Learned estimates of DFT results for possibly hypothetical materials.

[ML-r²SCAN] Ca2Bi3SbO8 (C222): electron band mass = 0.55 m_e
[ML-r²SCAN+rVV10] NaTi(CO3)(PO4) (P2_1): valence-band hole effective mass = 8.4 m_e
[ML-r²SCAN with HSE06's shift] Te0.54Si0.35Hf0.11O2 glass (remark: a learned potential made the glass; this method failed a lab check): predicted band gap energy by the Tauc method = 3.83 eV
[ML-r²SCAN] crystalline Mo3VC4 in contact with amorphous HfO2, interfacial oxygen 2 nm⁻² (remark: a learned potential made the glass; this method failed a lab check): Φm,eff = 4.18 eV
[ML-HSE] Ti3V2SnO11 (C2/m): optical dielectric constant = 5.08
[ML-r²SCAN with HSE06's shift] Ca0.72Si0.28O1.28 glass (remark: a learned potential made the glass; this method failed a lab check): predicted band gap energy by the Tauc method = 5.43 eV
[ML-HSE] Ba7Y2Al6RhO22 (R-3): predicted band gap = 1.60 eV
[ML-HSE] NbTcS4 (Pm): predicted band gap = 0.97 eV
[ML-r²SCAN with HSE06 band edges] Cr3Ga contact to AlGaAs2(110) (remark: this method failed a lab check): Schottky barrier Φn = 0.77 eV
[ML-r²SCAN] TiMo2Ir3 (Pmmm): plasma energy = 6.11 eV
[ML-HSE] Sc2SeS2 (Immm), F dopant on a Se site (FSe) (remark: further charges may be stable): charge-state transition level (0/+) referenced to the VBM = 2.13 eV
[ML-r²SCAN+U+rVV10] Cu2PoO4 (I4_1/a), (001)-oriented surface: ionisation energy = 5.66 eV
[an ML model of a learned potential] Ge0.14As0.08Te0.2Se0.58 glass: ρ_mass = 4.43 g cm⁻³
[ML-HSE] Cs2NiSe4 (C2/m), (11-1) surface, from the bulk band edges: ionisation energy = 4.33 eV
[ML-r²SCAN+rVV10 with HSE06 band edges] Ag2BeSiSe4 (I-42m), O dopant on a Se site (OSe), in the growth that favours it most (remark: further charges may be stable): defect formation energy at mid-gap = 1.93 eV
[ML-r²SCAN+rVV10] I-42d AgInS2(101)/P2_1/c As2Se3(010) (remark: this method failed a lab check): W_sep = 0.34 J m⁻²
[ML-r²SCAN+rVV10] AlSiHfOxNy glass (Al:Si:Hf = 69:22:9, O:N = 50:50) (remark: a learned potential made the glass): formation energy E_f = -2.21 eV/atom
[ML-r²SCAN+rVV10] ML ZrSe2 on a Cu(110) electrode: unrelaxed W_sep = 1.13 J m⁻²
[ML-r²SCAN+U] Mg2NiO3 (C2/m), neutral O vacancy defect (VO), O-rich: formation energy = 6.28 eV
[ML-r²SCAN+rVV10] InGaTe3 (C2/m): predicted band gap = 0.50 eV
[ML-r²SCAN] Th3Al2Tl13F31 (P-4m2): optical dielectric constant = 3.02
[ML-HSE] Li2BaGeTeS3 (Cm): predicted band gap = 2.20 eV
[ML-r²SCAN] HfNi (P222_1), (201)-oriented surface: surface energy γ = 2.07 J m⁻²
[ML-HSE] In2MoO6 (P4_2/mnm), Mg dopant on an In site (MgIn) (remark: further charges may be stable): acceptor ionization energy (−/0) = 0.67 eV